Fm-3m VH2(111) on C2/m ZnV2O6(10-1) / ML-r2SCAN+rVV10 with HSE06 band edges (remark: this method failed a lab check) / barrier height Φ_Bn 0.57 eV
Pm-3n V3Sn(100) on F-43m ZnSe(110) / ML-r2SCAN+rVV10 with HSE06 band edges (remark: this method failed a lab check) / barrier height Φ_Bn 0.60 eV
I41/amd YSi2(001) on R-3m RbLaO2(10-14) / ML-r2SCAN+rVV10 with HSE06 band edges (remark: this method failed a lab check) / barrier height Φ_Bn 1.57 eV
I4/m Hf5Te4(100) on F-43m LiZnN(100) / ML-r2SCAN+rVV10 with HSE06 band edges (remark: this method failed a lab check) / barrier height Φ_Bn 0.58 eV